Task: estimate the ML-r2SCAN+rVV10 result for amorphous LaMgOx (La:Mg = 59:41) (remark: a learned potential made the glass).
Answer: E_form -3.33 eV atom⁻¹